Estimated by a model fitted to DFT

hcp Lu(10-11) on hexagonal MgB2(0001)
functional: ML-estimated r²SCAN+rVV10
ideal work of separation (W_sep): 5.25 J m⁻²

I4/m Nb5Te4(100) on Im-3m Mo(110)
functional: ML-estimated r²SCAN+rVV10
ideal work of separation (W_sep): 1.58 J m⁻²

C40 NbGe2(10-10) on fcc Cu(111)
functional: ML-estimated r²SCAN+rVV10
ideal work of separation (W_sep): 2.57 J m⁻²

cubic YZn(100) on cubic BaZrO3(110)
functional: ML-estimated r²SCAN+rVV10
remark: this method failed a lab check: work of separation
ideal work of separation (W_sep): 2.07 J m⁻²

fcc Al(100) on L21 Co2FeAl(111)
functional: ML-estimated r²SCAN+rVV10
ideal work of separation (W_sep): 4.21 J m⁻²

cubic TaIr3(110) on cubic LaRh2(110)
functional: ML-estimated r²SCAN+rVV10
ideal work of separation (W_sep): 5.09 J m⁻²

B2 PrMg(110) on ZrSi2-type HfGe2(010)
functional: ML-estimated r²SCAN+rVV10
ideal work of separation (W_sep): 2.52 J m⁻²

orthorhombic InGaN2(110) [wurtzite (10-10)] on orthorhombic BaPdS2(010)
functional: ML-estimated r²SCAN+rVV10
ideal work of separation (W_sep): 1.58 J m⁻²

bcc W(110) on trigonal BaMg2Sb2(10-11)
functional: ML-estimated r²SCAN+rVV10
remark: this method failed a lab check: work of separation
ideal work of separation (W_sep): 1.61 J m⁻²

tetragonal CoPt(101) on orthorhombic Pt2Ge3(201)
functional: ML-estimated r²SCAN+rVV10
ideal work of separation (W_sep): 3.05 J m⁻²

P-6m2 MoP(10-11) on P63/mmc BaAgSb(0001)
functional: ML-estimated r²SCAN+rVV10
remark: this method failed a lab check: work of separation
ideal work of separation (W_sep): 0.79 J m⁻²

tetragonal ZrO2(101) on cubic Ar(100)
functional: ML-estimated r²SCAN+rVV10
ideal work of separation (W_sep): 0.17 J m⁻²

tetragonal VNi3(112) on tetragonal TiSb2(110)
functional: ML-estimated r²SCAN+rVV10
ideal work of separation (W_sep): 3.08 J m⁻²

fcc Al(111) on cubic Rb2Te(111)
functional: ML-estimated r²SCAN+rVV10
remark: this method failed a lab check: work of separation
ideal work of separation (W_sep): 0.27 J m⁻²

orthorhombic Ta5B6(010) on cubic CdTe(111)B
functional: ML-estimated r²SCAN+rVV10
remark: this method failed a lab check: work of separation
ideal work of separation (W_sep): 0.99 J m⁻²

hexagonal PtSb(10-11) on cubic TiN(100)
functional: ML-estimated r²SCAN+rVV10
ideal work of separation (W_sep): 1.94 J m⁻²

Fm-3m VH2(110) on I41md NbAs(001)
functional: ML-estimated r²SCAN+rVV10
ideal work of separation (W_sep): 3.59 J m⁻²

orthorhombic BaCu2Se2(001) on rhombohedral GaF3(0001)
functional: ML-estimated r²SCAN+rVV10
ideal work of separation (W_sep): 1.2 J m⁻²

cubic K2Se(111) on tetragonal Sr3Ti2O7(001)
functional: ML-estimated r²SCAN+rVV10
ideal work of separation (W_sep): 0.36 J m⁻²

In(101)/PdSi(111) (MnP type)
functional: ML-estimated r²SCAN+rVV10
remark: this method has passed no lab check, and failed one on pairs that react
separation work: 1.68 J m⁻²

orthorhombic HfSi(210) on tetragonal HfO2(001)
functional: ML-estimated r²SCAN+rVV10
remark: this method failed a lab check: work of separation
ideal work of separation (W_sep): 1.77 J m⁻²

P-3m1 Co2AlSi2(01-11) on Pbca PdS2(001)
functional: ML-estimated r²SCAN+rVV10
remark: this method failed a lab check: work of separation
ideal work of separation (W_sep): 0.96 J m⁻²

Sb(0001)/TaN(10−10) (tungsten carbide structure)
functional: ML-estimated r²SCAN+rVV10
remark: this method has passed no lab check, and failed one on pairs that react
separation work: 0.51 J m⁻²

rhombohedral Bi(0001) on zinc-blende BeTe(110)
functional: ML-estimated r²SCAN+rVV10
remark: this method failed a lab check: work of separation
ideal work of separation (W_sep): 0.26 J m⁻²